Compound; Space group; Case; Theory; Remark; Result
Hf₂ScZn₁₀In₄Cu₆; P4mm; -; ML-DFT (r2SCAN); -; imaginary part of the interband dielectric function at 1.5 eV 34
Ta₂Bi₃AsS₁₃; P-1; -; ML-r2SCAN+rVV10; -; average sound velocity 1.8 km s⁻¹
Ni₂Cu₃Ge; P6₃/mmc; -; ML-DFT (r2SCAN); -; longitudinal sound velocity 5.3 km s⁻¹
La3AsTe3; P21/m; -; ML-r2SCAN+rVV10; -; estimated E_g (direct) 0.4 eV
Sr₂Ag₃In₄Al; P-4m2; -; ML-DFT (r2SCAN); -; minimum unscreened ħω_p over polarizations 4.2 eV
MnTeS; P-1; -; ML-DFT (r2SCAN); -; energy of formation including the spin-orbit interaction -0.6 eV per atom
Pd₂ZrGa; Fm-3m; -; ML-DFT (r2SCAN); -; total magnetic moment per atom 0.00 μB per atom
Sr₃CaZnGa₃Cu₁₂; Cmme; -; ML-DFT (r2SCAN); -; hyperbolic window width 0.00 eV
Pt₄AuInP; P4/mmm; -; ML-DFT (r2SCAN); -; estimated band gap in the presence of spin-orbit coupling 0.0 eV
HfTc₂C₃; P-6m2; -; ML-DFT (r2SCAN); -; ρ × λ (best axis) 17 ×10⁻¹⁶ Ω m²
Rb₂H₂Te; C2/c; -; ML-r2SCAN + spin-orbit coupling; -; SOC-corrected r2SCAN band gap 3.3 eV
BaSn₃O₄; P-62c; Hᵢ defect; ML-r2SCAN, against HSE06's band edges; -; deepest defect level measured from the nearest band edge 0.9 eV
HgSb₄N₂H₄Cl₂; C2/m; -; ML-r2SCAN+rVV10 and r2SCAN; -; α_h 1.8
TaMn2Nb2; R-3m; -; ML-DFT (r2SCAN); -; average volume per atom 16 Å3/atom
Ca₃P₄O₁₃; P-1; -; ML-DFT (r2SCAN); -; average volume per atom 12 Å3/atom
cesium tetrathioarsenate; Pnma; -; ML-r2SCAN+rVV10; -; estimated derivative of the smallest direct gap with respect to ln V -1.0 eV
CsNa2AcSb2; P-3m1; -; ML-r2SCAN+rVV10; -; m_n* parallel to the (001) plane 0.4 m_e
ZnInAsTe; R3m; V_Zn defect, under the most favorable growth conditions for the defect; ML-r2SCAN+rVV10 with HSE06 band edges; further charges may be stable; energy of formation for net charge 0 with the electron chemical potential at the VBM 2.0 eV
Sc₄CuNi₅Rh₄W₃; P-3m1; -; ML-DFT (r2SCAN); -; cohesive energy 5.7 eV per atom
rubidium cadmium chloride; Pnma; S_Cl defect; ML-hybrid DFT (HSE06); further charges may be stable; (0/−1) acceptor level below the conduction band 3.2 eV
ZrZn₃₁Ga₃₂; P-43m; -; ML-r2SCANh; -; crystallographic density D_x 6.8 g cm⁻³
LiGe₃PH₆O₇; C2/c; -; ML-r2SCAN+rVV10; -; vibrational energy at 0 K 143 meV atom⁻¹
Cu₃NbO₄; I-42m; Zr_Nb defect; ML-r2SCAN, against HSE06's band edges; -; deepest defect level measured from the nearest band edge 0.31 eV
Nb₃Co₃Mo₂N₅; P-1; -; ML-DFT (r2SCAN); -; F_vib including zero-point energy at 298 K 32 meV atom⁻¹
Re (0001)/FeSi-type CoSi (110); -; -; ML-r2SCAN+rVV10; -; interfacial separation 1.7 Å
YCoRh6; Pm-3m; -; ML-DFT (r2SCAN); -; imaginary part of the interband dielectric function at 5 eV 7.1
LaCu₄Cr; F-43m; -; ML-DFT (r2SCAN); -; bulk modulus under hydrostatic loading 102 GPa
Mg₄Ga₄Cu₄NiPd₃; F-43m; -; ML-DFT (r2SCAN); -; bulk modulus under hydrostatic loading 117 GPa
Be₃Mg₃Ir₂Zn; P-62m; -; ML-DFT (r2SCAN); -; resistivity–mean free path product along the worst axis 16 ×10⁻¹⁶ Ω m²
NiMn(CoO₃)₂; P-1; -; ML-r2SCAN+U; -; E(VB) − E(VB−1) in the spin channel of the valence-band maximum 0.07 eV
MoIr6Rh; Fmmm; -; ML-DFT (r2SCAN); -; average volume per atom 14 Å3/atom
Mg₂MoP₂O₇; P2₁; -; ML-r2SCAN+U shifted to the HSE06 gap; -; Abbe's number 35